{"formula": "HgPbTe", "sg": "P3m1", "xc": "ML-r2SCAN+rVV10", "specific heat cv at 298 K [J/g·K]": 0.139}
{"formula": "Ti3Rh2FeIn3", "sg": "P-62m", "xc": "ML-r²SCAN", "interband ε2 at 0.5 eV": 48}
{"formula": "amorphous zirconium-hydrogen (77 at.% Zr and 23 at.% H, 1.526 g/cm3)", "xc": "ML-r2SCAN+rVV10", "remark": "a learned potential made the glass", "average nearest-neighbor bond length [Å]": 2.732}
{"formula": "Na5Zn2S4Br", "sg": "I4mm", "xc": "ML-r²SCAN", "phonon cut-off frequency ν_max [1/cm]": 352}